Source of all values: a machine-learned model estimating the named method's output, not calculations or measurements. Some random noise has been added.

The estimated HSE06 pair binding energy (neutral charge states, negative if unbound) for a defect pair in wurtzite AlN with a single Na interstitial next to the Se-on-N substitution is 0.7 eV.
At the estimated r2SCAN level, the bulk-to-interface segregation energy for the C_i defect at the interface of Si(110) with an overlayer of Au (remark: an idealized interface) is -1.5 eV.
For a complex of Se substituting for Ge and the Au_i defect at nearest-neighbour separation in Ge, the neutral complex binding energy at the estimated HSE06 level of theory is 1.51 eV.
With estimated r2SCAN, the interface segregation energy for Bi substituting for Si placed at the Sn-on-SiGe(110) interface (remark: an idealized interface) is -1.1 eV.
Estimated r2SCAN puts the work of separation for Sb(0001) on TaN-ended TaN(11-21) (ε-TaN structure) with Mn at 1.22 monolayer coverage between them (remark: not checked against measurements) at 2.5 J/m2.
For the nearest-neighbour pair of the O_As substitutional defect and an extra vanadium atom between lattice sites in BAs (F-43m), the pair binding energy (energy of the isolated neutral defects minus that of the neutral pair) at the estimated HSE06 level of theory is about 2.9 eV.
In estimated r2SCAN, the relaxed work of separation (cost per unit area of detaching the film, with the impurity on the more favourable face) associated with Nb(110) on YB-ended aluminium diboride-type YB2(11-21) with Cl impurities at 4.2e14 cm⁻² between them (remark: not checked against measurements) is 1.6 J/m².
We consider the defect in silicon made by adding interstitial Zr to a vacancy whose nearest neighbours include two Bi, for which the estimated HSE06 incremental binding energy (separate cluster and interstitial minus the combined complex, all neutral) is about 2.14 eV.
In estimated r2SCAN+rVV10, the relaxed separation energy per unit area associated with the Ag(001)/ruthenium diboride-type RuB2(110) interface with a sheet density of 7.6e14 N atoms per cm² (remark: this method has passed no lab check, and failed one on pairs that react) is about 2.1 J/m2.
With the estimated r2SCAN functional, the relaxed work of adhesion for a layer of Zn(0001) on a substrate of C-ended tungsten carbide-type WC(0001) with an amount of H equivalent to 3/4 ML sandwiched between them (remark: not checked against measurements) works out to 0.29 J/m².
For reference, the estimated HSE06 defect binding energy (pair and separate parts all uncharged, positive means bound) for one B atom in place of a host Si atom as a nearest neighbour of Cu occupying one Ge site in SiGe is about 0.0 eV.
Checked the estimated HSE06 pair stabilization energy (energy saved by combining two neutral defects into a neutral complex) for germanium with the Ru-on-Ge substitution sitting right next to the Mg-on-Ge substitution and got 1.1 eV.
At the estimated r2SCAN level, the work of adhesion (energy per area to part the interface into relaxed surfaces, leaving the impurity where the energy is lower) for the Pt3Sn(111)/wolframite-type InTaO4(010) junction incorporating a sheet density of 1.1e15 H atoms per cm² (remark: not checked against measurements) is about 0.72 J/m2.
